Within ML-r²SCAN+rVV10 with HSE06 band edges, BaPdS$_{2}$ (110) [Cmcm] grown on GaPO$_{4}$ (10$\bar{1}$2) [P3$_{1}$21] is found to have a ΔE$_{v}$ (BaPdS$_{2}$ relative to GaPO$_{4}$) of 3.40 eV.
Within ML-r2SCAN, Y$_{3}$Au$_{2}$ in contact with GaN (0001) is found to have an areal energy density of the interface of 0.11 J/m^2.